{"compound": "Al2GaB3P6", "space_group": "Ibam", "system": "(101)-oriented surface, from the bulk band edges", "method": "ML-r2SCAN+rVV10", "IP [eV]": 5.33}
{"compound": "Ba6SnAs4O18", "space_group": "R-3m", "system": "(0001)-oriented surface, from the bulk band edges", "method": "ML-DFT (r2SCAN)", "IP [eV]": 5.13}
{"compound": "Bi2FeAlO6", "space_group": "R-3", "system": "(11-20) surface, from the bulk band edges", "method": "ML-hybrid DFT (HSE06)", "IP [eV]": 6.95}
{"compound": "Ra2CoUO6", "space_group": "Fm-3m", "system": "(110) surface, from the bulk band edges", "method": "ML-r2SCAN+U", "IP [eV]": 5.57}
{"compound": "HgF2", "space_group": "P21/c", "system": "(11-1)-oriented surface, from the bulk band edges", "method": "ML-DFT (r2SCAN)", "IP [eV]": 7.95}
{"compound": "Zn2SSe", "space_group": "Cm", "system": "(010) surface, from the bulk band edges", "method": "ML-r2SCAN+rVV10", "IP [eV]": 6.05}
{"compound": "AcGeBO5", "space_group": "P3121", "system": "(11-22)-oriented surface, from the bulk band edges", "method": "ML-DFT (r2SCAN)", "IP [eV]": 6.95}
{"compound": "Ru3SbO6", "space_group": "R-3", "system": "(11-20) surface, from the bulk band edges", "method": "ML-r2SCAN+U", "IP [eV]": 5.03}
{"compound": "Mg3SeS2", "space_group": "C2/c", "system": "(131)-oriented surface, from the bulk band edges", "method": "ML-r2SCAN+rVV10", "IP [eV]": 5.44}
{"compound": "YZrO4", "space_group": "Cm", "system": "(31-2)-oriented surface, from the bulk band edges", "method": "ML-DFT (r2SCAN)", "IP [eV]": 6.19}
{"compound": "ZnAg2SnSe2S2", "space_group": "C2", "system": "(100) surface, from the bulk band edges", "method": "ML-hybrid DFT (HSE06)", "IP [eV]": 5.63}
{"compound": "Cu2MgSiSe2S2", "space_group": "C2", "system": "(30-1)-oriented surface, from the bulk band edges", "method": "ML-DFT (r2SCAN)", "IP [eV]": 5.36}
{"compound": "Ba2HfS4", "space_group": "Cmmm", "system": "(110)-oriented surface, from the bulk band edges", "method": "ML-DFT (r2SCAN)", "IP [eV]": 3.76}
{"compound": "CdGeI4", "space_group": "C2/m", "system": "(31-2)-oriented surface, from the bulk band edges", "method": "ML-r2SCAN+rVV10", "IP [eV]": 5.95}
{"compound": "K6Ti2Se7", "space_group": "P21/c", "system": "(001)-oriented surface, from the bulk band edges", "method": "ML-DFT (r2SCAN)", "IP [eV]": 4.45}
{"compound": "SrB2Se2S2", "space_group": "R-3m", "system": "(01-18)-oriented surface, from the bulk band edges", "method": "ML-hybrid DFT (HSE06)", "IP [eV]": 6.21}